intermetallic ThAu2InAl [P4/nmm, No. 129]
functional: ML-DFT (r2SCAN)
plasma energy: 4.4 eV

intermetallic AgGaSc [P3m1, No. 156]
functional: ML-DFT (r2SCAN)
plasma energy: 4.3 eV

yttrium hafnium titanium nitride Y3HfTiN4 [P4/mmm, No. 123]
functional: ML-DFT (r2SCAN)
plasma energy: 3.6 eV

intermetallic V9Zn2In [P4/mmm, No. 123]
functional: ML-DFT (r2SCAN)
plasma energy: 2.0 eV